crystalline PtAlN$_{2}$ gate electrode on a-ZrO$_{2}$ by ML-r²SCAN (remark: a learned potential made the glass) => unrelaxed W$_{sep}$ 2.6 J/m²
Hf$_{3}$Pb gate electrode on a-HfO$_{2}$ by ML-r²SCAN (remark: a learned potential made the glass) => unrelaxed W$_{sep}$ 2.5 J/m²
MnRu on amorphous Al2O3 by ML-r²SCAN (remark: a learned potential made the glass) => unrelaxed W$_{sep}$ 1.6 J/m²
Ta3Ir on amorphous SiO2 by ML-r²SCAN (remark: a learned potential made the glass) => unrelaxed W$_{sep}$ 2.2 J/m²
largely disordered Y3Ti on amorphous Al2O3 by ML-r²SCAN (remark: a learned potential made the glass) => unrelaxed W$_{sep}$ 4.5 J/m²
largely disordered Ni3Zr on amorphous ZrO2 with 4.5 O/nm² between them by ML-r²SCAN (remark: a learned potential made the glass) => unrelaxed W$_{sep}$ 3.8 J/m²
crystalline TaRu gate electrode on a-ZrO$_{2}$ by ML-r²SCAN (remark: a learned potential made the glass) => unrelaxed W$_{sep}$ 3.6 J/m²
AlRe gate electrode on a-Al$_{2}$O$_{3}$ by ML-r²SCAN (remark: a learned potential made the glass) => unrelaxed W$_{sep}$ 1.9 J/m²
W$_{3}$Cu gate electrode on a-SiO$_{2}$ by ML-r²SCAN (remark: a learned potential made the glass) => unrelaxed W$_{sep}$ 1.3 J/m²
crystalline W3AlN4 on amorphous HfO2 by ML-r²SCAN (remark: a learned potential made the glass) => unrelaxed W$_{sep}$ 2.1 J/m²
crystalline V$_{3}$HfN$_{4}$ gate electrode on a-HfSiO$_{4}$, with 4.5 interfacial O atoms per nm² by ML-r²SCAN (remark: a learned potential made the glass) => unrelaxed W$_{sep}$ 2.5 J/m²
crystalline Ti3VN4 on amorphous HfO2 by ML-r²SCAN (remark: a learned potential made the glass) => unrelaxed W$_{sep}$ 1.7 J/m²
crystalline IrW gate electrode on a-Al$_{2}$O$_{3}$, with 7 interfacial O atoms per nm² by ML-r²SCAN (remark: a learned potential made the glass) => unrelaxed W$_{sep}$ 1.7 J/m²
crystalline W3HfC4 on amorphous ZrO2 by ML-r²SCAN (remark: a learned potential made the glass) => unrelaxed W$_{sep}$ 2.1 J/m²
crystalline Ta$_{3}$NbN$_{4}$ gate electrode on a-Al$_{2}$O$_{3}$, with 2 interfacial O atoms per nm² by ML-r²SCAN (remark: a learned potential made the glass) => unrelaxed W$_{sep}$ 3.0 J/m²
AlSn gate electrode on a-Al$_{2}$O$_{3}$, with 2 interfacial O atoms per nm² by ML-r²SCAN (remark: a learned potential made the glass) => unrelaxed W$_{sep}$ 1.8 J/m²
largely disordered BaW gate electrode on a-HfO$_{2}$ by ML-r²SCAN (remark: a learned potential made the glass) => unrelaxed W$_{sep}$ 2.7 J/m²
Ca$_{3}$Ba gate electrode on a-Al$_{2}$O$_{3}$ by ML-r²SCAN (remark: a learned potential made the glass) => unrelaxed W$_{sep}$ 2.6 J/m²
crystalline RuTc gate electrode on a-ZrO$_{2}$ by ML-r²SCAN (remark: a learned potential made the glass) => unrelaxed W$_{sep}$ 2.1 J/m²
W$_{3}$Sb gate electrode on a-SiO$_{2}$ by ML-r²SCAN (remark: a learned potential made the glass) => unrelaxed W$_{sep}$ 0.2 J/m²
Mg$_{3}$Bi gate electrode on a-ZrO$_{2}$ by ML-r²SCAN (remark: a learned potential made the glass) => unrelaxed W$_{sep}$ 1.8 J/m²
CaSi gate electrode on a-HfSiO$_{4}$ by ML-r²SCAN (remark: a learned potential made the glass) => unrelaxed W$_{sep}$ 2.1 J/m²
PdHf gate electrode on a-ZrO$_{2}$ by ML-r²SCAN (remark: a learned potential made the glass) => unrelaxed W$_{sep}$ 3.6 J/m²
crystalline Zr$_{3}$MoC$_{4}$ gate electrode on a-Al$_{2}$O$_{3}$, with 4.5 interfacial O atoms per nm² by ML-r²SCAN (remark: a learned potential made the glass) => unrelaxed W$_{sep}$ 2.6 J/m²